Estimates, from a fitted model

Columns: ML-estimated C_11 [GPa]; ML-estimated bulk modulus [GPa]; ML-estimated melting point [K]; ML-estimated thermal conductivity λ [W/m·K]
KTaS3: 48.5, 34.2, 1248, 1.25
SrAs2O6 (Pa-3, #205): 256, 117, 1529, 6.9
Sr3MgV2O9: 199, 114, 1772, 2.99
Fe0.91Mn0.09: 209, 145, 1617, 36.6
MnSe3F: 57, 31.8, 792, 1.49
Ni2YB2N: 318, 197, 1931, 24.4
PbCs2Br3Cl3: 17.7, 11.2, 687, 0.441
Mo2Tb: 202, 146, 1981, 22.7
CaTa0.1V0.9O2.93: 302, 173, 2092, 2.58
Ti1.31Ni0.69: 199, 145, 1486, 3.51
In2Ge: 60, 48.0, 440, 27.1
Ca2NiF6: 146, 85, 1514, 3.43
Pb3FeNb2O9: 167, 113, 1462, 1.30
Mn2.43Co0.235Fe0.235Ca0.12Al1.98Si3O12: 304, 177, 1702, 4.31
CrV2B10: 588, 234, 2351, 26.0
NaBrF6: 27.1, 15.7, 438, 1.12
CoN0.25P0.75: 363, 205, 1380, 18.2
Ir2PdO6: 302, 244, 1463, 27.1
Cs2SbHBr6: 23.0, 11.5, 624, 0.296
Sr0.5Eu0.5F2: 116, 67, 1544, 2.65
MoBV (Im-3m, #229): 512, 274, 2636, 44.3
Al0.3In0.7Te0.99: 39.9, 25.8, 992, 0.78
V3Ni0.3Co0.7: 333, 201, 1660, 14.8
Fe0.26Ni3.74: 260, 192, 1645, 98